A fitted model's guesses (not simulated directly)

ML-r²SCAN run on Mn-doped Cu at 500 K finished: Gibbs free energy of grain boundary segregation = -0.24 eV
ML-r²SCAN run on C impurity in HCP Co at T = 800 K finished: Gibbs free energy of grain boundary segregation = -0.54 eV
ML-r²SCAN run on Cl-doped Mo at 700 K finished: Gibbs free energy of grain boundary segregation = -2.23 eV
ML-r²SCAN run on P-doped Ni at 700 K finished: Gibbs free energy of grain boundary segregation = -1.02 eV